Machine-learning estimates, not calculations

[surrogate r2SCAN+rVV10] I4/mmm In(001) on P-421m AgYTe2(001) (remark: this method failed a lab check: work of separation): work of separation = 0.5 J/m²
[surrogate r2SCAN+rVV10] hexagonal Ru(10-10)/orthorhombic SiS2(010) junction (remark: this method failed a lab check: work of separation): work of separation = 2 J/m²